Neural-network predictions (not calculations)

Crystal & Symmetry & Case & Theory & Remark & Result \\
\hline
La8ZnIn4Ru14 & Fd-3m & (211) surface & ML-DFT (r2SCAN) & - & surface energy 1.2 J m-2 \\
PrZn$_3$SiHgS$_7$ & R-3 & - & ML-HSE06+D3 & 4f levels left out & estimated E$_{gap}$ 1.2 eV \\
Pr$_2$O$_3$ (0001) (P-3m1) on top of YSi$_2$ (001) (I4$_1$/amd) & - & - & ML-r2SCAN+rVV10 & this method failed a lab check & work of separation (WoS) 1.1 J m-2 \\
AuSn (0001) (P6$_3$/mmc)/WSe$_2$ (0001) (P6$_3$/mmc) Schottky contact & - & - & ML-r2SCAN+rVV10 with HSE06 band edges & this method failed a lab check & Φ$_{Bn}$ 0.6 eV \\